Machine-learning estimates, not calculations

2H-WSe2 (P63/mmc), P on Se's site next to Si on W's site
functional: surrogate HSE06 hybrid DFT
remark: shallow levels aren't counted
(-1/0) CTL above the VBM: 0.23 eV

4H-carborundum, (Al_Si + N_C) complex
functional: estimated HSE06 hybrid DFT
E_bind (E_F at the CBM, isolated defects minus complex): 0.96 eV